Neural-network predictions for possibly hypothetical materials.

compound & symmetry & system & theory & remark & ionization energy [eV] \\
\hline
(010)-oriented SmCuTeS surface & Pbca, orthorhombic & - & ML-r2SCAN+rVV10 & 4f levels left out & 5.01 \\
(010)-oriented Mn$_{3}$Al$_{2}$Ti$_{3}$O$_{12}$ surface & C2/c, monoclinic & - & ML-r2SCAN+U & - & 5.47 \\
(100)-oriented Ba$_{3}$Hf$_{2}$F$_{14}$ surface & C2/m, monoclinic & - & ML-r²SCAN & - & 8.43 \\
(211)-oriented Y$_{3}$AlTe$_{6}$ surface & P$\bar{4}$3n, cubic & - & ML-r2SCAN+rVV10 & - & 5.24 \\
(010)-oriented TlHgSe surface & P2$_{1}$/c, monoclinic & - & ML-r²SCAN & - & 4.59 \\
(100)-oriented HgInGaSe$_{4}$ surface & I$\bar{4}$, tetragonal & - & ML-r2SCAN+rVV10 & - & 6.09 \\
(10$\bar{2}$)-oriented Cd$_{3}$TeO$_{5}$ surface & P2$_{1}$, monoclinic & - & ML-r²SCAN & - & 5.66 \\
(010)-oriented RuC$_{2}$O$_{2}$F$_{2}$ surface & Cmce, orthorhombic & - & ML-PBEsol & - & 6.49 \\
(10$\bar{2}$)-oriented Ca$_{8}$P$_{2}$S$_{5}$ surface & P2$_{1}$/c, monoclinic & - & ML-r²SCAN & - & 3.61 \\
(0001)-oriented Sr$_{2}$MgC$_{6}$Se$_{6}$N$_{6}$ surface & R$\bar{3}$, rhombohedral & - & ML-r²SCAN & - & 6.63 \\
(100)-oriented CuSrO$_{2}$ surface & C2/m, monoclinic & - & ML-r2SCAN+U & - & 3.96 \\
CuNp2O6 & Cmmm & (100) surface & ML-r2SCAN+U+rVV10 & - & 6.63 \\
(501)-oriented potassium aurate surface & Pmmm, orthorhombic & - & ML-r²SCAN & - & 4.43 \\
(102)-oriented SrIn$_{2}$GeN$_{4}$ surface & I$\bar{4}$2m, tetragonal & - & ML-r²SCAN & - & 4.24 \\
(101)-oriented Li$_{5}$Ni$_{4}$AlTi$_{2}$O$_{12}$ surface & C2, monoclinic & - & ML-r²SCAN & - & 4.84 \\
(001)-oriented Cu$_{3}$PSe$_{2}$S$_{2}$ surface & C2, monoclinic & - & ML-r2SCAN+rVV10 & - & 4.99 \\
(10$\bar{1}$)-oriented CuGa$_{3}$P$_{2}$Se$_{2}$ surface & C2, monoclinic & - & ML-r²SCAN & - & 5.20 \\
Ca3Se4O12F2 & C2/c & (010) surface & ML-r²SCAN & - & 7.32 \\
(0001)-oriented SrZrSi$_{3}$O$_{9}$ surface & P$\bar{6}$c2, hexagonal & - & ML-r²SCAN & - & 3.75 \\
(010)-oriented MgTa$_{2}$N$_{4}$ surface & P2/c, monoclinic & - & ML-r²SCAN & - & 5.24 \\
HgMg3Se4 & P21 & (30-1) surface & ML-r2SCAN+rVV10 & - & 6.24 \\
(0001)-oriented Sr$_{3}$B$_{2}$S$_{6}$ surface & R$\bar{3}$c, rhombohedral & - & ML-PBEsol & - & 5.45 \\
BaLaCuTe3 & Cmcm & (130) surface & ML-r2SCAN+rVV10 & - & 4.27 \\